Surrogate-model predictions

* cubic Rh (111)/hexagonal Sc2O2S (0001) interface: ML-estimated r²SCAN+rVV10 (remark: this method failed a lab check: work of separation) work of separation 1.33 J/m²
* hexagonal Zr5Ge3 (10-10)/cubic Co (100) interface: ML-estimated r²SCAN+rVV10 work of separation 4.04 J/m²
* monoclinic Ga2O3 (100)/tetragonal GeO2 (110) interface: ML-estimated r²SCAN+rVV10 work of separation 0.66 J/m²
* hexagonal Ti (0001)/cubic ScB12 (111) interface: ML-estimated r²SCAN+rVV10 work of separation 8.61 J/m²
* orthorhombic NiSi (001)/orthorhombic Ga (111) interface: ML-estimated r²SCAN+rVV10 work of separation 2.11 J/m²
* cubic Ta (100)/hexagonal YGa2 (10-11) interface: ML-estimated r²SCAN+rVV10 work of separation 2.83 J/m²
* trigonal Zr5Te6 (10-10)/hexagonal Be (0001) interface: ML-estimated r²SCAN+rVV10 work of separation 1.29 J/m²
* rhombohedral Pt2Te3 (0001)/cubic V3Sn (100) interface: ML-estimated r²SCAN+rVV10 work of separation 1.86 J/m²
* trigonal SrMg2Sb2 (0001)/trigonal Li2CeP2 (0001) interface: ML-estimated r²SCAN+rVV10 work of separation 0.64 J/m²
* interface between RuAl (110) and Ca-terminated orthorhombic perovskite-type CaZrO3 (010): ML-estimated r²SCAN+rVV10 (remark: this method failed a lab check: a work of adhesion's change between two substrates) work of separation 1.17 J/m²
* tetragonal Sr4As2O (001)/tetragonal Ca4Bi2O (001) interface: ML-estimated r²SCAN+rVV10 work of separation 1.06 J/m²
* I4/mmm TiAl3(101) on Pm-3n Nb3Sn(100): ML-estimated r²SCAN+rVV10 work of separation 3.53 J/m²
* Pm-3m Ti3AlC(111) on Pm-3m TmMg(110): ML-estimated r²SCAN+rVV10 work of separation 3.17 J/m²
* interface between Ce (111) and FeB-type TiSi (110): ML-estimated r²SCAN+rVV10 (remark: this method has passed no lab check, and failed one on pairs that react) work of separation 2.54 J/m²
* interface between Rh (001) and Al2O3 (01−12) (corundum type): ML-estimated r²SCAN+rVV10 (remark: this method failed a lab check: a work of adhesion's change between two substrates) work of separation 1.8 J/m²
* rhombohedral PtTe (0001)/orthorhombic Y3Ge4 (001) interface: ML-estimated r²SCAN+rVV10 work of separation 1.2 J/m²